{"compound": "Ca3Zr2ScPd18", "space_group": "I4mm", "method": "ML-r²SCAN", "B_0 [GPa]": 135}